Estimated by a model fitted to DFT

When a defect pair of substitutional Nb on the Al site and vanadium in an interstitial position in corundum (Al$_{2}$O$_{3}$) is calculated with ML-HSE06 hybrid DFT (remark: shallow levels aren't counted), the (2+/1+) CTL below the CBM is 3.85 eV. We ran ML-predicted HSE06 hybrid DFT on F on O's site next to I on O's site in MgO in Fm-3m and found that its complex binding energy ((F$_{\mathrm{O}}$–I$_{\mathrm{O}}$)[2+] formed from F$_{\mathrm{O}}$[1+] + I$_{\mathrm{O}}$[1+], energy released on pairing) is -0.12 eV. We ran ML-estimated HSE06 hybrid DFT on In on Ti's site next to W on Ti's site in rutile TiO2 in P42/mnm and found that its complex binding energy (neutral pair from neutral constituents, energy released on pairing) is 2.91 eV. When a defect pair of substitutional Sc on the Si site and substitutional Sr on the Si site in beta-Si$_{3}$N$_{4}$ is calculated with ML-HSE06 hybrid DFT, the complex binding energy ((Sc$_{\mathrm{Si}}$–Sr$_{\mathrm{Si}}$)[3-] formed from Sc$_{\mathrm{Si}}$[1-] + Sr$_{\mathrm{Si}}$[2-], energy released on pairing) is -0.97 eV. When Al on Si's site next to Y on Si's site in 4H-SiC in P63mc is calculated with ML-predicted HSE06 hybrid DFT (remark: shallow levels aren't counted), the (0/1-) CTL above the VBM is 0.53 eV. We ran ML-HSE06 hybrid DFT on interstitial C next to interstitial H in wurtzite GaN in P63mc (remark: shallow levels aren't counted) and found that its (1+/0) CTL above the VBM is 2.12 eV. When Na on Al's site next to a vacancy of O in rhombohedral LaAlO3 in R-3c is calculated with estimated HSE06 hybrid DFT (remark: shallow levels aren't counted), the (0/1-) CTL above the VBM is 4.02 eV. We ran ML-HSE06 hybrid DFT on a defect pair of substitutional Fe on the Al site and substitutional S on the N site in wurtzite AlN and found that its complex binding energy ((Fe$_{\mathrm{Al}}$–S$_{\mathrm{N}}$)[1-] formed from Fe$_{\mathrm{Al}}$[1-] + S$_{\mathrm{N}}$[0], energy released on pairing) is 0.93 eV. We ran ML-estimated HSE06 hybrid DFT on a defect pair of substitutional Be on the La site and Cu in an interstitial position in hexagonal La$_{2}$O$_{3}$ and found that its complex binding energy ((Be$_{\mathrm{La}}$–Cu$_{\mathrm{i}}$)[1+] formed from Be$_{\mathrm{La}}$[1-] + Cu$_{\mathrm{i}}$[2+], energy released on pairing) is 1.37 eV. When a defect pair of substitutional B on the Hf site and substitutional P on the Hf site in ferroelectric orthorhombic HfO$_{2}$ is calculated with ML-estimated HSE06 hybrid DFT, the complex binding energy ((B$_{\mathrm{Hf}}$–P$_{\mathrm{Hf}}$)[5-] formed from B$_{\mathrm{Hf}}$[2-] + P$_{\mathrm{Hf}}$[3-], energy released on pairing) is 0.27 eV. We ran ML-estimated HSE06 hybrid DFT on a defect pair of substitutional Al on the Hf site and substitutional Be on the Si site in hafnon (HfSiO$_{4}$) (remark: shallow levels aren't counted) and found that its (0/1-) CTL above the VBM is 1.2 eV. When a defect pair of Li in an interstitial position and Mn in an interstitial position in c-Si is calculated with ML-estimated HSE06 hybrid DFT, the complex binding energy (Fermi energy at mid-gap, energy released on pairing) is -0.04 eV.